A fitted model's guesses for possibly hypothetical materials (not simulated directly):

At the ML-r2SCAN level, SrEuGe2N4 (I-4) shows a cohesive energy of 4.57 eV/atom.
According to ML-r2SCAN, cubic Co5PtSe8 (F-43m) has a log moment slope with log volume of 2.30.
According to ML-r2SCAN, trigonal Cu4BC3N2 (P3m1) has a least unscreened plasma energy over polarisations of 1.54 eV.
According to ML-r2SCAN, cubic ScCoRuSn (F-43m) has a longitudinal sound speed of 5.69 km/s.
According to ML-r2SCAN, ZnCuB (Cmmm) has an absorption of a small sphere in water (400 to 700 nm) of 15.2 μm²/μm³.
At the ML-r2SCAN level, monoclinic KThReN4 (P21/m) shows a r2SCAN gap without the coupling of 2.77 eV.
According to ML-r2SCAN, trigonal CaLaCuSeS2 (P3) has a hole mass (in the ab plane) of 1.41 m_e.
At the ML-r2SCAN level, orthorhombic Lu3Pt2Ga9 (Immm) shows a bulk over shear modulus of 1.87.
At the ML-r2SCAN+rVV10 level, tetragonal RbCdAs (P4/nmm) (300 K) shows a median lifetime (heat carriers) of 11.1 ps.
At the ML-r2SCAN level, orthorhombic LaCu4Ru (Cmmm) shows a resistivity times mean free path of 15.2 ×10⁻¹⁶ Ω m².
According to ML-r2SCAN+rVV10, Y4NiTe3 (Cmmm) has a states at Fermi level of 0.471 per eV per atom.
According to ML-r2SCAN+rVV10, monoclinic Sc4PSeS2 (P2/m) has a bulk over shear modulus of 1.56.
At the ML-r2SCAN+U shifted to the HSE06 gap level, tetragonal Rb2FeF6 (P42/mnm) shows a refractive index at 589 nm (along c) of 1.58.
According to ML-r2SCAN, orthorhombic Na2CaNb6Zn2O19 (Ibam) has a highest phonon frequency of 894 cm-1.
According to ML-r2SCAN, Rh4CuZn5 (P4/mmm) has a lowest plasmon of 16.6 eV.
At the ML-r2SCAN+rVV10 level, cubic Cu(110)/cubic SrO(100), coincidence cell 2 shows an interface dipole of 2.76 eV.